ML estimates for known or invented materials:

amorphous SiO2/HfO2 with an oxide layer of Tm, at 3.6×10¹⁴ cations/cm² / ML-DFT (r2SCAN) (remark: a learned potential made the glass; this method failed a lab check; the HfO2 is largely crystalline) / threshold shift: -0.244 V
amorphous SiO2/HfO2 with a dipole layer of Yb oxide / ML-DFT (r2SCAN) (remark: a learned potential made the glass; this method failed a lab check; the HfO2 is largely crystalline) / threshold shift: -0.253 V
amorphous SiO2/HfO2 with an oxide layer of 50% Lu and 50% Pm / ML-DFT (r2SCAN) (remark: a learned potential made the glass; this method failed a lab check; the HfO2 is largely crystalline) / threshold shift: -0.399 V
amorphous SiO2/HfO2 with an oxide layer of 50% Lu and 50% Ta / ML-DFT (r2SCAN) (remark: a learned potential made the glass; this method failed a lab check; the HfO2 is largely crystalline) / threshold shift: -0.075 V
a-SiO2/a-HfO2 heterostructure with a ternary oxide interlayer of 50 cation% Tm and 50 cation% Te / ML-DFT (r2SCAN) (remark: a learned potential made the glass; this method failed a lab check; the HfO2 is largely crystalline) / threshold shift: -0.443 V
a-SiO2/a-HfO2 heterostructure with a ternary oxide interlayer of 50 cation% Y and 50 cation% Zr / ML-DFT (r2SCAN) (remark: a learned potential made the glass; this method failed a lab check; the HfO2 is largely crystalline) / threshold shift: -0.230 V
a-SiO2/a-HfO2 heterostructure with a ternary oxide interlayer of 50 cation% Gd and 50 cation% Sn / ML-DFT (r2SCAN) (remark: a learned potential made the glass; this method failed a lab check; the HfO2 is largely crystalline) / threshold shift: -0.231 V
a-SiO2/a-HfO2 heterostructure with a ternary oxide interlayer of 75 cation% Nb and 25 cation% Nd / ML-DFT (r2SCAN) (remark: a learned potential made the glass; this method failed a lab check; the HfO2 is largely crystalline) / threshold shift: -0.239 V
amorphous SiO2/HfO2 with an oxide layer of 75% W and 25% Tb / ML-DFT (r2SCAN) (remark: a learned potential made the glass; this method failed a lab check; the HfO2 is largely crystalline) / threshold shift: -0.210 V
a-SiO2/a-HfO2 heterostructure with a ternary oxide interlayer of 75 cation% Pb and 25 cation% Eu / ML-DFT (r2SCAN) (remark: a learned potential made the glass; this method failed a lab check; the HfO2 is largely crystalline) / threshold shift: -0.800 V
amorphous SiO2/HfO2 with an oxide layer of 75% Yb and 25% Ti / ML-DFT (r2SCAN) (remark: a learned potential made the glass; this method failed a lab check; the HfO2 is largely crystalline) / threshold shift: -0.153 V
a-SiO2/a-HfO2 heterostructure with a ternary oxide interlayer of 75 cation% Ti and 25 cation% Sn / ML-DFT (r2SCAN) (remark: a learned potential made the glass; this method failed a lab check; the HfO2 is largely crystalline) / threshold shift: -0.130 V
amorphous SiO2/HfO2 with a dipole layer of Po oxide / ML-DFT (r2SCAN) (remark: a learned potential made the glass; this method failed a lab check; the HfO2 is largely crystalline) / threshold shift: -0.844 V
a-SiO2/a-HfO2 heterostructure with a ternary oxide interlayer of 75 cation% La and 25 cation% Tl / ML-DFT (r2SCAN) (remark: a learned potential made the glass; this method failed a lab check; the HfO2 is largely crystalline) / threshold shift: -0.785 V
amorphous SiO2/HfO2 with an oxide layer of 50% Sc and 50% Gd / ML-DFT (r2SCAN) (remark: a learned potential made the glass; this method failed a lab check; the HfO2 is largely crystalline) / threshold shift: -0.294 V
amorphous SiO2/HfO2 with an oxide layer of 75% Ce and 25% Nd / ML-DFT (r2SCAN) (remark: a learned potential made the glass; this method failed a lab check; the HfO2 is largely crystalline) / threshold shift: -0.490 V
amorphous SiO2/HfO2 interface with 10.9×10¹⁴ cations per cm² (50% Nd, 50% Y) added as an oxide layer / ML-DFT (r2SCAN) (remark: a learned potential made the glass; this method failed a lab check; the HfO2 is largely crystalline) / threshold shift: -0.505 V
amorphous SiO2/HfO2 interface with 3.6×10¹⁴ cations per cm² (50% Ga, 50% La) added as an oxide layer / ML-DFT (r2SCAN) (remark: a learned potential made the glass; this method failed a lab check; the HfO2 is largely crystalline) / threshold shift: -0.357 V
a-SiO2/a-HfO2 heterostructure with a ternary oxide interlayer of 75 cation% Pa and 25 cation% Ti / ML-DFT (r2SCAN) (remark: a learned potential made the glass; this method failed a lab check; the HfO2 is largely crystalline) / threshold shift: -0.179 V
a-SiO2/a-HfO2 heterostructure with a ternary oxide interlayer of 75 cation% Nb and 25 cation% Sc / ML-DFT (r2SCAN) (remark: a learned potential made the glass; this method failed a lab check; the HfO2 is largely crystalline) / threshold shift: -0.144 V
amorphous SiO2/HfO2 with an oxide layer of 50% Dy and 50% Y / ML-DFT (r2SCAN) (remark: a learned potential made the glass; this method failed a lab check; the HfO2 is largely crystalline) / threshold shift: -0.390 V
SrO_x-inserted amorphous SiO2/HfO2 at a cation dose of 10.9×10¹⁴ cm⁻² / ML-DFT (r2SCAN) (remark: a learned potential made the glass; this method failed a lab check; the HfO2 is largely crystalline) / threshold shift: -1.148 V
a-SiO2/a-HfO2 heterostructure with a ternary oxide interlayer of 50 cation% B and 50 cation% Eu / ML-DFT (r2SCAN) (remark: a learned potential made the glass; this method failed a lab check; the HfO2 is largely crystalline) / threshold shift: -0.340 V
a-SiO2/a-HfO2 heterostructure with a ternary oxide interlayer of 75 cation% Ta and 25 cation% Pm / ML-DFT (r2SCAN) (remark: a learned potential made the glass; this method failed a lab check; the HfO2 is largely crystalline) / threshold shift: -0.214 V
BeO_x-inserted amorphous SiO2/HfO2 at a cation dose of 10.9×10¹⁴ cm⁻² / ML-DFT (r2SCAN) (remark: a learned potential made the glass; this method failed a lab check; the HfO2 is largely crystalline) / threshold shift: 0.054 V
a-SiO2/a-HfO2 heterostructure with a ternary oxide interlayer of 75 cation% B and 25 cation% Nd / ML-DFT (r2SCAN) (remark: a learned potential made the glass; this method failed a lab check; the HfO2 is largely crystalline) / threshold shift: -0.312 V
a-SiO2/a-HfO2 heterostructure with a ternary oxide interlayer of 50 cation% La and 50 cation% Nb / ML-DFT (r2SCAN) (remark: a learned potential made the glass; this method failed a lab check; the HfO2 is largely crystalline) / threshold shift: -0.374 V
a-SiO2/a-HfO2 heterostructure with a ternary oxide interlayer of 50 cation% B and 50 cation% Sr / ML-DFT (r2SCAN) (remark: a learned potential made the glass; this method failed a lab check; the HfO2 is largely crystalline) / threshold shift: -0.783 V
a-SiO2/a-HfO2 heterostructure with a ternary oxide interlayer of 75 cation% Dy and 25 cation% B / ML-DFT (r2SCAN) (remark: a learned potential made the glass; this method failed a lab check; the HfO2 is largely crystalline) / threshold shift: -0.310 V
amorphous SiO2/HfO2 with an oxide layer of 50% V and 50% P / ML-DFT (r2SCAN) (remark: a learned potential made the glass; this method failed a lab check; the HfO2 is largely crystalline) / threshold shift: -0.370 V
a-SiO2/a-HfO2 heterostructure with a ternary oxide interlayer of 75 cation% Ti and 25 cation% Po / ML-DFT (r2SCAN) (remark: a learned potential made the glass; this method failed a lab check; the HfO2 is largely crystalline) / threshold shift: -0.568 V
a-SiO2/a-HfO2 heterostructure with a ternary oxide interlayer of 75 cation% La and 25 cation% Bi / ML-DFT (r2SCAN) (remark: a learned potential made the glass; this method failed a lab check; the HfO2 is largely crystalline) / threshold shift: -0.710 V